Estimates from a network trained on simulations for known or invented materials:

| crystal | symmetry | theory | remark | ω$_{max}$(Γ) [1/cm] |
|---|---|---|---|---|
| HfMg$_{3}$O$_{5}$ | C2/m | ML-r2SCAN meta-GGA | without LO-TO splitting | 736 |